Approximate values: calculated results with some random noise added.

Approximate r2SCAN meta-GGA transfer energy from bulk Ge to bulk Si0.5Ge0.5 for interstitial lithium at the interface of Si0.5Ge0.5 grown on (001)-oriented germanium (1.55×10¹⁴ per cm²) (remark: the alloy is an ordered stand-in): -0.02 eV.
The entry for Ga replacing Ge or Si at the interface between Ge and the Si(110) substrate (1.59×10¹⁴ per cm²) records the approximate HSE06 hybrid DFT E(impurity in Ge) − E(impurity in Si) as about -0.6 eV.
The approximate HSE06 hybrid DFT partitioning energy (bulk Al0.5Ga0.5As minus bulk GaAs) for Mg in place of Al or Ga at the interface of Al0.5Ga0.5As on GaAs(001) (1.56×10¹⁴ per cm²) is -0.04 eV.
Next is Si0.5Ge0.5 on (110) Si with As substitution for either Ge or Si at the interface (1.19×10¹⁴ per cm²) (remark: the alloy is an ordered stand-in), where approximate HSE06 hybrid DFT puts the transfer energy from bulk Si to bulk Si0.5Ge0.5 at 0.05 eV.
For substitutional Ge on the Al, Ga or In site at the In0.5Al0.5P/In0.5Ga0.5P(001) heterointerface (1.55×10¹⁴ per cm²), the approximate HSE06 hybrid DFT partitioning energy (bulk In0.5Al0.5P minus bulk In0.5Ga0.5P) is about 0.19 eV.
Within the approximate r2SCAN meta-GGA approximation, the E(impurity in Ge) − E(impurity in Si) for N replacing Ge or Si at the interface between Ge and the Si(111) substrate (1.95×10¹⁴ per cm²) (remark: another sort of site lies lower) takes the value 0.4 eV.
Approximate r2SCAN meta-GGA predicts the transfer energy from bulk Si to bulk Si0.5Ge0.5 for interstitial bromine at the interface of Si0.5Ge0.5 grown on (111)-oriented silicon (1.95×10¹⁴ per cm²) (remark: another sort of site lies lower; the alloy is an ordered stand-in) to be about -0.32 eV.
The approximate HSE06 hybrid DFT value of the partitioning energy (bulk In0.5Ga0.5As minus bulk InP) for germanium substituted for gallium or indium at the interface between In0.5Ga0.5As and the InP(001) substrate (1.43×10¹⁴ per cm²) is about -0.16 eV.
The entry for the In0.25Ga0.75N/GaN(0001) heterojunction with an interfacial Cl interstitial (2.85×10¹⁴ per cm²) records the approximate r2SCAN meta-GGA partitioning energy (bulk In0.25Ga0.75N minus bulk GaN) as about -0.96 eV.
In the approximate r2SCAN meta-GGA description of Li as an interstitial at the interface of Si on Si0.75Ge0.25(001) (1.66×10¹⁴ per cm²) (remark: the alloy is an ordered stand-in), the partitioning energy (bulk Si minus bulk Si0.75Ge0.25) is about 0.1 eV.
Approximate HSE06 hybrid DFT | Si0.5Ge0.5 on (001) Si with As substitution for either Ge or Si at the interface (1.69×10¹⁴ per cm²) (remark: the alloy is an ordered stand-in) | transfer energy from bulk Si to bulk Si0.5Ge0.5 | about 0.1 eV
In approximate HSE06 hybrid DFT, the partitioning energy (bulk Al0.5Ga0.5As minus bulk GaAs) associated with iron substituted for aluminum or gallium at the interface between Al0.5Ga0.5As and the GaAs(001) substrate (1.56×10¹⁴ per cm²) is -0.1 eV.
Next is Zn in place of Ge or Si at the interface of Ge on Si(110) (1.59×10¹⁴ per cm²), where approximate HSE06 hybrid DFT puts the E(impurity in Ge) − E(impurity in Si) at about -1.08 eV.
If you need the E(impurity in Ge) − E(impurity in Si) for In in place of Ge or Si at the interface of Ge on Si(111) (1.95×10¹⁴ per cm²), approximate r2SCAN meta-GGA gives about -0.32 eV.
The table lists the approximate HSE06 hybrid DFT transfer energy from bulk Si to bulk Si0.5Ge0.5 for Si0.5Ge0.5 on (111) Si with In substitution for either Ge or Si at the interface (1.95×10¹⁴ per cm²) (remark: the alloy is an ordered stand-in) as about -0.25 eV.
